Rough figures, taken from calculations and perturbed at random

With approximate HSE06, we obtain for Ta on Zr's site next to a vacancy of Zr in monoclinic ZrO2 (space group P21/c) (remark: the host may rearrange around Ta_Zr–v_Zr(+1); the host may rearrange around v_Zr(0); v_Zr can rearrange into a lower defect) an E<sub>bind</sub> for (Ta<sub>Zr</sub>–V<sub>Zr</sub>)<sup>•</sup> formed from Ta<sub>Zr</sub><sup>•</sup> + V<sub>Zr</sub><sup>×</sup> (energy cost of separating the pair) of 0.13 eV.